Surrogate-model predictions for real and hypothetical materials (not simulated directly):

[ML-HSE06 + spin-orbit coupling] Cd₀.₅Mg₀.₅Se₀.₇₅Te₀.₂₅/MgS₀.₁₂₅Se₀.₄₃₇₅Te₀.₄₃₇₅ heterostructure, pseudomorphic on Al₀.₂₅Ga₀.₇₅Sb(110) (remark: this method failed a lab check): conduction band discontinuity ΔE_c (positive if higher in MgS₀.₁₂₅Se₀.₄₃₇₅Te₀.₄₃₇₅) = 0.72 eV
[ML-HSE06 + spin-orbit coupling] InSb/In₀.₁₂₅Al₀.₈₇₅As₀.₅₆₂₅Sb₀.₄₃₇₅ heterostructure, pseudomorphic on AlAs₀.₅Sb₀.₅(110) (remark: this method failed a lab check): conduction band discontinuity ΔE_c (positive if higher in In₀.₁₂₅Al₀.₈₇₅As₀.₅₆₂₅Sb₀.₄₃₇₅) = 0.66 eV
[ML-HSE06 + spin-orbit coupling] InAs₀.₀₆₂₅P₀.₉₃₇₅/Cd₀.₈₁₂₅Mg₀.₁₈₇₅Se heterostructure, pseudomorphic on InP(001) (remark: this method failed a lab check): conduction band discontinuity ΔE_c (positive if higher in Cd₀.₈₁₂₅Mg₀.₁₈₇₅Se) = -0.10 eV
[ML-HSE06 + spin-orbit coupling] In₀.₄₃₇₅Ga₀.₅₆₂₅Sb/In₀.₅Al₀.₅As₀.₄₃₇₅Sb₀.₅₆₂₅ heterostructure, pseudomorphic on InP(001) (remark: this method failed a lab check): conduction band discontinuity ΔE_c (positive if higher in In₀.₅Al₀.₅As₀.₄₃₇₅Sb₀.₅₆₂₅) = 0.16 eV